# Output of a DFT surrogate for real and hypothetical materials (not calculations)

When monoclinic LiRbAl6Ge2Sb4 [Pm, No. 6] (temperature: 300) is calculated with ML-DFT-r2SCAN, the direction-averaged phonon thermal conductivity of the isotopically pure crystal at 300 K from the Boltzmann transport equation with r2SCAN is 1.75 W/m·K.
When AgMgInTe3 [Cm] is calculated with ML-r2SCAN+rVV10, the direction-averaged phonon thermal conductivity of the isotopically pure crystal at 300 K from the Boltzmann transport equation with r2SCAN is 1.79 W/m·K.
When ZnGa2Se4 [I-4] (at 300 K) is calculated with ML-r2SCAN+rVV10, the lattice contribution to thermal conductivity in the isotopically pure limit is 9.1 W/m·K.
When orthorhombic CuAlZrS4 [Imma, No. 74] (at 300 K) is calculated with ML-DFT-r2SCAN, the lattice contribution to thermal conductivity in the isotopically pure limit is 3.7 W/m·K.
We ran ML-DFT-r2SCAN on hexagonal WMo3Te2Se6 [P-6m2, No. 187] (at 300 K) and found that its lattice contribution to thermal conductivity in the isotopically pure limit is 29.7 W/m·K.
When SnPbO4 [Cmmm] (temperature: 300) is calculated with ML-r2SCAN+rVV10, the direction-averaged phonon thermal conductivity of the isotopically pure crystal at 300 K from the Boltzmann transport equation with r2SCAN is 25.7 W/m·K.
We ran ML-r2SCAN+rVV10 on K2Ga2Se3 [C2/m] (temperature: 300) and found that its direction-averaged phonon thermal conductivity of the isotopically pure crystal at 300 K from the Boltzmann transport equation with r2SCAN is 1.66 W/m·K.
We ran ML-DFT-r2SCAN on Rb4Ca3PoBr6O2 [P212121] and found that its direction-averaged phonon thermal conductivity of the isotopically pure crystal at 300 K from the Boltzmann transport equation with r2SCAN is 0.41 W/m·K.
We ran ML-DFT-r2SCAN on monoclinic LuSe2 [C2/m, No. 12] (temperature: 300) and found that its direction-averaged phonon thermal conductivity of the isotopically pure crystal at 300 K from the Boltzmann transport equation with r2SCAN is 4.5 W/m·K.
We ran ML-DFT-r2SCAN on monoclinic Na3BiZn2O6 [C2/m, No. 12] (temperature: 300) and found that its direction-averaged phonon thermal conductivity of the isotopically pure crystal at 300 K from the Boltzmann transport equation with r2SCAN is 4.0 W/m·K.
When monoclinic Mn2V2InSiO11 [P21/m, No. 11] (at 300 K) is calculated with ML-r2SCAN+U, the lattice contribution to thermal conductivity in the isotopically pure limit is 2.67 W/m·K.
We ran ML-r2SCAN+rVV10 on Lu2TeS2 [P63] (at 300 K) and found that its lattice contribution to thermal conductivity in the isotopically pure limit is 2.64 W/m·K.
When triclinic ZnIn2TiO6 [P1, No. 1] (at 300 K) is calculated with ML-r2SCAN+U, the lattice contribution to thermal conductivity in the isotopically pure limit is 5.3 W/m·K.
We ran ML-DFT-r2SCAN on trigonal Ba3Y2MoO9 [P-3m1, No. 164] and found that its direction-averaged phonon thermal conductivity of the isotopically pure crystal at 300 K from the Boltzmann transport equation with r2SCAN is 2.33 W/m·K.
When trigonal KLaFe(CN)6 [P-31c, No. 163] is calculated with ML-DFT-r2SCAN, the direction-averaged phonon thermal conductivity of the isotopically pure crystal at 300 K from the Boltzmann transport equation with r2SCAN is 1.15 W/m·K.
When rhombohedral Ti2Tl6Mo7Se21O7 [R3m, No. 160] (at 300 K) is calculated with ML-DFT-r2SCAN, the lattice contribution to thermal conductivity in the isotopically pure limit is 0.63 W/m·K.